Surrogate-model predictions

At the ML-estimated r2SCAN+rVV10 level, the cubic VN(100)/orthorhombic SiSe2(010) interface (remark: this method failed a lab check: work of separation) shows a work of separation per unit area of 0.45 J m-2.
According to ML-estimated r2SCAN+rVV10, the tetragonal Zr2Ni(110)/fcc Co(100) interface has a work of separation per unit area of 4.28 J m-2.
At the ML-estimated r2SCAN+rVV10 level, the body-centered tetragonal In(001)/cubic InAs(100) interface (remark: this method failed a lab check: work of separation) shows a work of separation per unit area of 1.02 J m-2.
According to ML-estimated r2SCAN+rVV10, Pm-3m LaSn3(100) on Im-3m Mo(100) has a work of separation per unit area of 3.23 J m-2.